Machine-learning estimates, not calculations

{"compound": "ZnF2(101)/YCrO3(001)", "method": "ML-r2SCAN+rVV10", "W_sep [J m-2]": 1.47}
{"compound": "P63/mmc Tl(10-11) on P42/mmc PtS(100)", "method": "ML-r2SCAN+rVV10", "remark": "this method failed a lab check: work of separation", "W_sep [J m-2]": 1.79}